Machine-learning estimates, not calculations

We ran estimated HSE06 on substitutional Be on the Hf site adjacent to Ti occupying one Hf site in ferroelectric orthorhombic HfO2 and found that its association energy for Be_Hf(-2) + Ti_Hf(0) → Be_Hf–Ti_Hf(-2) is 0.33 eV. We ran ML-predicted HSE06 on one Fe atom in place of a host C atom next to a single S atom replacing C in 4H-SiC (remark: shallow levels aren't counted) and found that its transition level above valence band (+3/+2) is 0.49 eV.